Every entry in this file is a machine-learned estimate of what the listed functional would return, not a calculated or measured result. Some random noise has been added.

The ML-predicted r2SCAN segregation energy (minimum dopant energy over interface sites minus its energy within the semiconductor) for Te at a site normally held by Si located at the SiGe(001)/Al boundary (remark: an idealized interface) is -1.2 eV.
For one S atom in place of a host Si atom at an interface site in the ZrGe (FeB type)/SiGe(110) stack (remark: an idealized interface), we find the ML-predicted r2SCAN dopant segregation energy (positive if the dopant prefers the semiconductor interior to every interface site) to be about -2.4 eV.
Property: segregation energy (final minus initial energy as the dopant leaves the semiconductor interior for the best interface site); system: Se at a site normally held by Si placed at the WC (WC type)-on-Si(001) interface (remark: an idealized interface); ML-predicted r2SCAN value: -1.58 eV.
Next is NbS on Si(001) with Bi on the Si sublattice at the interface (remark: an idealized interface), where ML-predicted r2SCAN puts the segregation energy per atom (most stable interface position minus a position inside the semiconductor) at -1.7 eV.
Entry for P on a host lattice site at the SiGe(001) face beneath a layer of Al (remark: an idealized interface): ML-predicted r2SCAN interfacial segregation energy = -0.6 eV.
ML-predicted r2SCAN | the H interstitial located at the Si(111)/PdGa boundary (remark: an idealized interface) | interface segregation energy (referenced to the dopant inside the semiconductor, negative if the best interface site attracts it) | about -0.6 eV
ML-predicted r2SCAN | substitutional Sb sitting between the CaGe (CrB type) film and the Ge(001) surface (remark: an idealized interface) | segregation energy | about -1.8 eV
For a system consisting of amorphous Y0.8Ta0.2O1.7 on SiGe3(001) with substitutional Mg on the Si site at the interface (remark: an idealized interface; a learned potential made the glass), the ML-predicted r2SCAN segregation energy per dopant atom is -1.2 eV.
Here the interfacial segregation energy for one C atom in place of a host Si atom at the plane of contact between PdGe (MnP type) and Si(001) (remark: an idealized interface) is given by ML-predicted r2SCAN as about -0.4 eV.
Within the ML-predicted r2SCAN approximation, the bulk-to-interface segregation energy for Se substituting for Si at the interface of SiGe(110) with an overlayer of Mg (remark: an idealized interface) takes the value -1.8 eV.
The segregation energy per dopant atom that ML-predicted r2SCAN assigns to one Cl atom in an interstitial position at an interface site in the RhSn2/Si(001) stack (remark: an idealized interface) is -3.5 eV.
Here the interfacial segregation energy for Zn at an interstitial site at the interface that Si(001) forms with Na (remark: an idealized interface) is given by ML-predicted r2SCAN as -2.0 eV.
